Machine-learning estimates, not calculations

zinc-blende ZnSe (F-43m), As on Zn's site next to La on Zn's site / ML-estimated hybrid DFT (HSE06) / Eb for As_Zn′ + La_Zn^• → (As_Zn–La_Zn)^× (isolated defects minus complex) 0.68 eV